Estimates for ideal, clean interfaces

Formula, Method, Remark, Work of separation [J/m²]
P6/mmm NbB₂(0001) on top of Pnma SnSe(100), estimated r²SCAN+rVV10, this method failed a lab check: work of separation, 2.39
I4/mcm Mo5Ge3(110) on Pnma Co2Si(100), estimated r²SCAN+rVV10, -, 4.8
Fm-3m NbN(100) on Pm-3m SrTiO3(110), estimated r²SCAN+rVV10, this method failed a lab check: work of separation, 1.28
Fd-3m ScNi₂(100) on top of Fm-3m Ir(110), estimated r²SCAN+rVV10, -, 5.13
Pm-3m NdCd(110) on top of P6₃/mmc Zr(10-10), estimated r²SCAN+rVV10, -, 2.56
Cmcm YSi(010) on Pm-3m ScRh3(110), estimated r²SCAN+rVV10, -, 4.16
P6/mmm YCu5(10-10) on P63/mmc Lu(10-11), estimated r²SCAN+rVV10, -, 3.08
C2/c GdNbO₄(010) on top of Fm-3m Ar(111), estimated r²SCAN+rVV10, -, 0.14